{"formula": "Rb3Mg2US6", "sg": "C2/m", "case": "S migration by the interstitial mechanism, path: the easiest", "xc": "ML-r2SCAN on a learned potential's paths", "migration energy barrier [eV]": 0.75}